1. WNi4 contact on AlAs(001): ML-r2SCAN with HSE06 band edges (remark: this method failed a lab check) n-type Schottky barrier 0.98 eV
2. BaVS3 [No. 194]: ML-r²SCAN intraband plasma frequency 1.51 eV
3. Al–Cu–Mo amorphous alloy (73 at.% Al, 16 at.% Cu and 11 at.% Mo): ML-r²SCAN (remark: a learned potential made the glass; the modulus is about 15% above a fully relaxed glass's) Young's modulus 120 GPa
4. a-Ba–Ge–Sb–S (75 at.% Ba, 9 at.% Ge, 7 at.% Sb and 9 at.% S): ML-r2SCAN with HSE06's shift (remark: a learned potential made the glass; this method failed a lab check) estimated E_Tauc 1.80 eV
5. AlxGa1−xAs (x = 0.0625)–InxGa1−xP (x = 0.125) heterointerface grown on GaAs(001): ML-HSE06+SOC (remark: this method failed a lab check) conduction band offset ΔEc (positive if lower in Al0.0625Ga0.9375As) 0.11 eV
6. ordered K0.5Na0.5Zr3Ti3Te2 [No. 160]: ML-HSE06 estimated energy gap 0.00 eV
7. Cu2ZnCaTe4 [I-42m], Cu and Zn on each other's sites, charge: 0: ML-r2SCAN+rVV10 close anti-site pair energy -0.02 eV
8. a-Ga–Ge–Te (39 at.% Ga, 26 at.% Ge and 35 at.% Te): ML-r2SCAN with HSE06's shift (remark: a learned potential made the glass; this method failed a lab check) estimated E_Tauc 0.75 eV
9. amorphous Te49Hf47Zr4 oxide: ML-r²SCAN (remark: a learned potential made the glass) static dielectric constant 17.1
10. Rb2Hf2CrGe2Se10 [No. 5], Ge vacancy migration, ion charge: 2, path: the easiest: ML-HSE06 on a learned potential's paths activation barrier for hopping 1.05 eV
11. CdSiHgSbP2 [I212121]: ML-r²SCAN static εr 20.2
12. K3CdBiO [Cmcm], (010) surface: ML-r2SCAN+rVV10 ionization potential 2.30 eV
13. W2O3(PO4)2 [No. 62], (101)-oriented surface, from the bulk band edges: ML-r2SCAN+U ionization potential 9.63 eV
14. ZrTi31S33 [No. 1]: ML-r²SCAN shear modulus μ 89 GPa
15. SnV2O6 [No. 15], (021)-oriented surface, from the bulk band edges: ML-r²SCAN ionization potential 6.37 eV
16. CdGa4Sb4S [R3m]: ML-r2SCAN and r2SCAN+rVV10 static εr 14.7